- orthorhombic Sr₂Nb₂O₇(010)/tetragonal BaO₂(001) heterostructure: ML-r2SCAN+rVV10 with HSE06 band edges valence band offset ΔEv (positive if lower in BaO₂) -1.7 eV
- cubic BaSnO₃(100)/tetragonal BaO₂(001) heterostructure: ML-r2SCAN+rVV10 with HSE06 band edges valence band offset ΔEv (positive if lower in BaO₂) -0.6 eV
- hexagonal MoS₂(0001)/zircon-type ZrSiO₄(100) heterostructure: ML-r2SCAN+rVV10 with HSE06 band edges valence band offset ΔEv (positive if lower in ZrSiO₄) 3.3 eV
- triclinic HfZrO₄(001) [baddeleyite (001)]/cubic Si(100) heterostructure, coincidence cell 2: ML-r2SCAN+rVV10 with HSE06 band edges valence band offset ΔEv (positive if lower in Si) -3.9 eV
- hexagonal MnTe(0001)/tetragonal HfO₂(001) heterostructure, coincidence cell 3: ML-r2SCAN+rVV10 with HSE06 band edges valence band offset ΔEv (positive if lower in HfO₂) 3.7 eV
- β-PbF₂(110)/fergusonite GdNbO₄(010) heterostructure: ML-r2SCAN+rVV10 with HSE06 band edges (remark: 4f levels left out) valence band offset ΔEv (positive if lower in GdNbO₄) 0.1 eV
- tetragonal Ba₂ZrO₄(110)/hexagonal MoS₂(0001) heterostructure: ML-r2SCAN+rVV10 with HSE06 band edges valence band offset ΔEv (positive if lower in MoS₂) -0.8 eV
- tetragonal Ba₂CaWO₆(110)/cubic SrO(100) heterostructure: ML-r2SCAN+rVV10 with HSE06 band edges valence band offset ΔEv (positive if lower in SrO) -0.5 eV